formula  functional  remark  ideal work of separation (W_sep) [J m⁻²]
Fm-3m SrF2(110) on Fm-3m TmN(100)  ML-r²SCAN+rVV10  this method failed a lab check  0.79
hexagonal ZnO(10-10)/tetragonal Sr4As2O(110) stack  ML-r²SCAN+rVV10  this method failed a lab check  1.35
orthorhombic perovskite BaTiO3(100)/tetragonal Cu2ZnSnSe4(001) stack, lattice match 2  ML-r²SCAN+rVV10  this method failed a lab check  1.10
cubic TiRu(100)/tetragonal Sr2ZnN2(001) stack  ML-r²SCAN+rVV10  this method failed a lab check  2.27
P63/mmc MoTe2(0001) on P-4m2 Ga2AsP(112) [zincblende (110)]  ML-r²SCAN+rVV10  this method failed a lab check  0.28
cubic FeCo(110)/B2 TlCl(100) stack, lattice match 2  ML-r²SCAN+rVV10  this method failed a lab check  0.58
tetragonal NiSi3P4(102)/cubic Ge(100) stack  ML-r²SCAN+rVV10  this method failed a lab check  1.57
cubic Ta3Al2C(100)/cubic Cu3NbS4(100) stack  ML-r²SCAN+rVV10  this method failed a lab check  2.12
trigonal SiTe2(01-11)/hexagonal MoTe2(0001) stack, lattice match 2  ML-r²SCAN+rVV10  this method failed a lab check  0.27
F-43m InSb(100) on I-43m Ca4Al6O13(100)  ML-r²SCAN+rVV10  this method failed a lab check  0.69
Fm-3m Xe(100) on Fd-3m La2Zr2O7(110)  ML-r²SCAN+rVV10  this method failed a lab check  0.13
cubic ScPd3(100)/cubic ZnS(100) stack  ML-r²SCAN+rVV10  this method failed a lab check  2.22
orthorhombic Ag3Sn(001)/hexagonal MoC(10-10) stack, lattice match 2  ML-r²SCAN+rVV10  this method failed a lab check  2.11
hexagonal YCu5(10-10)/tetragonal SnO2(110) stack  ML-r²SCAN+rVV10  this method failed a lab check  2.97
cubic V3Sb(100)/tetragonal Sr4P2O(001) stack  ML-r²SCAN+rVV10  this method failed a lab check  1.52
hexagonal PtSn(10-11)/cubic NaBr(100) stack  ML-r²SCAN+rVV10  this method failed a lab check  0.52